A fitted model's guesses for real and hypothetical materials (not calculations):

Q: What does ML-r2SCAN + SOC give for Ba8As4Br3F (P-421c)?
A: The VB spin splitting is 0.0 meV.

Q: What does ML-r²SCAN give for Ag6AuZn5 (Immm)?
A: The VLT (10 nm film) is 41 %.

Q: What does ML-r²SCAN give for AgIn5S8 (F-43m)?
A: The electron–LO-phonon coupling constant α_e is 0.4.

Q: What does ML-r2SCAN + SOC give for MgCa(O2)2 (C2, No. 5)?
A: The spin splitting of the conduction band is 1 meV.